These calculated values have been blurred a little, so none is exact

When a complex of a single Zn vacancy and a vacancy left by a missing Zn atom at nearest-neighbour separation in B4 ZnO is calculated with approximate HSE06 (remark: the host may rearrange around v_Zn–v_Zn(-1)), the charge transition level (-1/-3) below the conduction band minimum is 0.77 eV.